Properties predicted by machine learning for materials that may not exist (not calculations)

When Sr$_4$SbGe$_3$ in Pmm2 is calculated with ML-r2SCAN, the elastic stiffness C33 is 75 GPa.
When amorphous Ge$_{22}$In$_5$S$_{37}$Se$_{36}$ is calculated with ML-r²SCAN+rVV10 (remark: a learned potential made the glass), the mean coordination is 2.6.
We ran ML-r2SCAN on La$_3$AuAl$_3$Ge$_2$ in P$\bar{6}$2m and found that its interband ε$_2$ at 0.5 eV is 32.8.
We ran ML-r2SCAN on Ti$_2$AlSi$_2$ in P4/mbm and found that its resistivity–mean free path product along the worst axis is 21.8 ×10⁻¹⁶ Ω m².
We ran ML-r²SCAN+U on GaMg2SbO6 in R3 and found that its hole effective mass along [001] is 3.5 mₑ.
We ran ML-r2SCAN on Sc4Ni7Ge6 in Im-3m and found that its interband ε$_2$ at 1.25 eV is 28.8.
We ran ML-r²SCAN+rVV10 on Cs$_5$InSe$_4$ in I$\bar{4}$2m and found that its average volume per atom is 42.3 Å3/atom.
When BeGeF$_4$ in P4/nmm is calculated with ML-r²SCAN+rVV10 shifted to the HSE06 gap, the direct-transition absorption coefficient α(589 nm) is 0.0 per μm.
We ran ML-HSE06 on SrFePO$_5$ in C2/c and found that its predicted E$_g$ (with SOC) is 3.62 eV.
We ran ML-r2SCAN on strontium selenite in Pnma and found that its lattice vibrational free energy at 1000 K is -272 meV atom⁻¹.
When HfCrVO6 in P212121 is calculated with ML-r²SCAN+U, the energy of the lowest non-ferromagnetic order relative to the ferromagnetic state is 0 meV per magnetic atom.
When Ga$_5$Ag$_5$SbAu$_4$ in P$\bar{1}$ is calculated with ML-r2SCAN, the reflectivity at 633 nm is 74.4 %.
We ran ML-r2SCAN on MgAg$_9$Pd$_2$ in P4/mmm and found that its ρ$_{0λ}$ along the best axis is 11.3 ×10⁻¹⁶ Ω m².
We ran ML-r²SCAN+U on AgBiRbTe4 in Imma and found that its formation energy per atom including spin-orbit coupling is -0.34 eV/atom.
When Mg$_3$Ru$_4$Sb in C2 is calculated with ML-r2SCAN, the interband ε$_2$ at 1.25 eV is 24.7.
We ran ML-r2SCAN on Ag$_3$Cu$_2$ in Fdd2 and found that its lowest principal unscreened plasma frequency is 7.30 eV.
We ran ML-r2SCAN on Sc$_5$Si$_2$B$_8$ in P4/mbm and found that its first (lowest) plasmon energy is 19.0 eV.
We ran ML-r2SCAN on Zn$_3$Ga$_8$Ca in P3m1 and found that its interband ε$_2$ at 1.25 eV is 65.
We ran ML-r2SCAN on Sr$_6$VZnGa$_9$Sn$_7$ in Fmmm and found that its energy of the lowest non-ferromagnetic order relative to the ferromagnetic state is -15 meV per magnetic atom.
We ran ML-r2SCAN on La$_2$Co$_2$Al in Immm and found that its universal anisotropy index A^U is 1.42.
When Sr$_2$Pt$_3$PdSb$_4$ in P$\bar{4}$m2 is calculated with ML-r2SCAN, the minimum unscreened plasma frequency is 2.88 eV.
We ran ML-r²SCAN+rVV10 with HSE06 band edges on a substitutional bromine impurity at the sulfur site in ordered CdTe$_{0.75}$S$_{0.25}$ in Pmm2 (under the most favorable growth conditions for the defect) (remark: further charges may be stable) and found that its E$_{form}$ at the VBM (q = -1) is 2.54 eV.
When K2Sr2(CO3)3 in Aea2 is calculated with ML-r2SCAN, the maximum longitudinal g coefficient is 37 mV m/N.
When Ta4NiSi in P4/mcc is calculated with ML-r2SCAN, the largest sphere-integrated spin magnetisation is 0.20 Bohr magnetons.